Surrogate-model predictions

Formula, Method, Remark, Work of separation [J/m²]
Fm-3m Pt(111)/P63/mmc Er(10-10) junction, ML-estimated r2SCAN+rVV10, -, 5.3
Pmn21 Ag3AsS4(110) on P21/c Ba3P14(010), ML-estimated r2SCAN+rVV10, -, 0.7
R-3m NaInSe2(10-14) on Fd-3m MgAl2O4(110), ML-estimated r2SCAN+rVV10, -, 0.9
Pm-3m FeCo(110)/P4/nmm LaSF(001) junction, ML-estimated r2SCAN+rVV10, this method failed a lab check: work of separation, 2
Pm-3m SrMg(100) on Pm-3m ScF3(100), ML-estimated r2SCAN+rVV10, this method failed a lab check: work of separation, 1
Pb(111) on trigonal boria-structured B2O3(01−11), ML-estimated r2SCAN+rVV10, this method failed a lab check: a work of adhesion's change between two substrates, 0.3
Fm-3m NbN(100)/Cmc21 BaZnF4(010) junction, ML-estimated r2SCAN+rVV10, this method failed a lab check: work of separation, 0.7
Cmcm ScGe(001) on P63/mmc Zr2InN(0001), ML-estimated r2SCAN+rVV10, -, 2.8
Pm-3m FeNi3(111)/Fm-3m Au(111) junction, ML-estimated r2SCAN+rVV10, -, 3.2
Fm-3m KCl(110)/Pa-3 SrN2O6(110) junction, ML-estimated r2SCAN+rVV10, -, 0.3
P63/mcm Nb5N6(10-10) on I4/mmm NbGa3(101), ML-estimated r2SCAN+rVV10, -, 3.1
R-3m Sb(0001)/R-3m TlSbTe2(0001) junction, ML-estimated r2SCAN+rVV10, this method failed a lab check: work of separation, 0.4
Fm-3m ScSe(100)/I4/mmm Pt2Si(100) junction, ML-estimated r2SCAN+rVV10, -, 2.3
P42/mnm IrO2(110) on Pmn21 TaIrTe4(001), ML-estimated r2SCAN+rVV10, -, 0.8
Fm-3m Co2MnGe(100)/Pm-3n V3Si(100) junction, ML-estimated r2SCAN+rVV10, -, 5
Im-3m Ta(100)/P61 In2Se3(10-10) junction, ML-estimated r2SCAN+rVV10, this method failed a lab check: work of separation, 2.8
P3121 Te(10-10)/Cmc21 Al4CO4(010) junction, ML-estimated r2SCAN+rVV10, -, 0.4
Pm-3m BaSnO3(100)/I-42m Cu2ZnSiTe4(001) junction, ML-estimated r2SCAN+rVV10, -, 1
Pm-3m SrZrO3(100) on P-42m AgIn5Se8(001), ML-estimated r2SCAN+rVV10, -, 0.7
P-3m1 AgScSe2(10-10)/P42/mnm TiO2(110) junction, ML-estimated r2SCAN+rVV10, -, 1.2
P21/c Co2Al9(101)/F-43m ZnTe(110) junction, ML-estimated r2SCAN+rVV10, this method failed a lab check: work of separation, 1.1
Sc(0001) on BaO-terminated cubic perovskite-structured BaTiO3(001), ML-estimated r2SCAN+rVV10, this method failed a lab check: a work of adhesion's change between two substrates, 1.4
Pnma IrGe(001) on Pm-3m VIr3(100), ML-estimated r2SCAN+rVV10, -, 4.5
I4/mmm TiGa3(001) on Pnma TcP3(100), ML-estimated r2SCAN+rVV10, this method failed a lab check: work of separation, 2.5
Fm-3m ScS(100)/F-43m HfPdSn(110) junction, ML-estimated r2SCAN+rVV10, this method failed a lab check: work of separation, 1.6
P63/mmc Nb4AlC3(0001)/P6422 TaSi2(10-11) junction, ML-estimated r2SCAN+rVV10, -, 4.1
Cmcm YGe3(010)/P63/mmc La(0001) junction, ML-estimated r2SCAN+rVV10, -, 3
Pmmm KAuO2(010)/Fm-3m Rb2Te(110) junction, ML-estimated r2SCAN+rVV10, -, 0.2
Ibam V6Si5(010) on C2/m TaSb2(20-1), ML-estimated r2SCAN+rVV10, -, 2
P-3m1 ZrTe2(0001)/R3m CsGeI3(11-20) junction, ML-estimated r2SCAN+rVV10, this method failed a lab check: work of separation, 0.2
Pm-3n Mo3Si(111)/Pm-3m MgAu(111) junction, ML-estimated r2SCAN+rVV10, -, 2.9
P63/mmc Co(0001)/P63/mmc WB2(0001) junction, ML-estimated r2SCAN+rVV10, -, 5.4